ML estimates for known or invented materials (not simulated directly):

## rhombohedral Bi4CuTe3 [R3m, rhombohedral]
ML-r2SCAN+rVV10 results
bulk modulus: 38.0 GPa